ML-r2SCAN+rVV10 predicts that amorphous Si25.8B6.6Ga2.4O65.2 (remark: a learned potential made the glass) has a density of 2.26 g/cm³.
ML-PBE0 predicts that CsCe2Mn3P8O28 in P21 (remark: without LO-TO splitting) has a highest zone-center phonon of 1284 cm⁻¹.
an ML model of a dielectric-dependent hybrid + SOC gives Sr0.5Ca0.5HfO3/Ba0.5Pb0.5SnO3 on SrTiO3(001) (remark: this method failed a lab check) an electron barrier from the first layer into the second of -2.78 eV.
ML-HSE06 + SOC gives an InAs0.9375P0.0625/GaAs0.875Sb0.125 heterostructure, pseudomorphic on InP(001) (remark: this method failed a lab check) a hole barrier from the first layer into the second of -0.13 eV.
ML-r2SCAN gives the (10-10) surface plane of Ta2Ni3Al in P63/mmc a surface energy of 2.65 J/m².
ML-r2SCAN gives the interface between Cu3Pt and a-Al2O3 (remark: a learned potential made the glass) a unrelaxed work of separation of 1.28 J/m².
ML-r2SCAN+rVV10 with HSE06 band edges predicts that monolayer WSe2 in contact with 1T-TaSe2 (remark: this method failed a lab check) has an electron barrier of 1.43 eV.
ML-r2SCAN+rVV10 gives orthorhombic BiVO4(010)/GaF3(01-12) (remark: this method failed a lab check) a work of separation of 1.17 J/m².
ML-PBEsol predicts that Pt6PbSn in R3 has a phonon-limited resistivity at 300 K of 53 μΩ cm.
ML-r2SCAN gives Nb in dilute solid solution in Ta in Im-3m a heat of solution from its element of 0.06 eV.
ML-r2SCAN predicts that amorphous cobalt-tungsten-silicon-carbon (39 at.% Co, 9 at.% W, 41 at.% Si and 11 at.% C) (remark: a learned potential made the glass; the modulus is about 15% above a fully relaxed glass's) has a Young's modulus of 187 GPa.
ML-r2SCAN gives a neutral vacancy on the Sr sublattice in Sr3Zn4In9Pd5 in Immm (in the strontium-rich limit) a formation energy of 2.82 eV.
ML-r2SCAN+rVV10 predicts that Rh(001) on B-ended TaB2(0001) (aluminium diboride structure) (remark: this method failed a lab check) has a work of separation of 5.01 J/m².
ML-PBEsol gives ScGe2 in I41/amd a phonon-limited resistivity at 300 K of 23.2 μΩ cm.
ML-r2SCAN+rVV10 with HSE06 band edges gives P63/mmc Hf(0001) on P63/mmc K3Bi(0001) (remark: this method failed a lab check) an electron barrier of -0.33 eV.
ML-r2SCAN gives B3C10N3 in Cm a predicted band gap of 0.23 eV.
ML-r2SCAN with HSE06 band edges predicts that PtTe2 in contact with H-terminated diamond(111) (remark: this method failed a lab check) has an electron barrier of 4.72 eV.
ML-r2SCAN predicts that LaAu3Zn5 in P63/m has a plasma frequency of 4.17 eV.
an ML model of the study of a defect (r2SCAN+rVV10, against HSE06's band edges) gives a native Sb interstitial in CdAl3Sb5 in P2/c (remark: further charges may be stable) a defect's formation energy in mid-gap, under the growth that favours it of 1.91 eV.
ML-r2SCAN+rVV10 gives SrGa2P2 in P63/mmc a predicted band gap of 0.35 eV.
ML-r2SCAN predicts that Al2Cu2Ag2Pd6Rh3 in C2/m has a formation energy of -0.27 eV per atom.
ML-r2SCAN+rVV10 predicts that Li3SbTe3 in P213 has a shear modulus of 10.0 GPa.
ML-r2SCAN+rVV10 gives CaBi2O4 in C2/m a mean lattice thermal conductivity with one isotope of each element at 300 K by the Boltzmann equation in r2SCAN of 4.2 W/(m K).
ML-r2SCAN+rVV10 predicts that CsInS2 in C2/c (at 300 K) has an isotopically pure lattice thermal conductivity of 0.94 W/(m K).
ML-r2SCAN+rVV10 gives Ge(111)/BaSnO3(110) (remark: this method failed a lab check) a work of separation of 1.67 J/m².
ML-r2SCAN with HSE06's shift gives amorphous Ta17.8Sc15.1O67.1 (remark: a learned potential made the glass; this method failed a lab check) a predicted Tauc gap of 4.87 eV.
ML-r2SCAN gives Ca7AgGe2Se2O18 in C2/m (T/K = 300) an isotopically pure lattice thermal conductivity of 3.8 W/(m K).
ML-r2SCAN gives a dilute Sn solute in Ir in Fm-3m a heat of solution from its element of 0.57 eV.
ML-r2SCAN gives the (112) surface plane of SbWNi6 in P4/mmm a work function of 4.89 eV.
ML-r2SCAN gives Sc2SnO5 in Cm a formation energy of -3.08 eV per atom.
ML-r2SCAN predicts that the (110) surface plane of HfTa3Co4Sn4 in P-43m has a surface energy of 2.12 J/m².
ML-r2SCAN+rVV10 predicts that SrVCoAs2 in I-4m2 has a plasma frequency of 1.65 eV.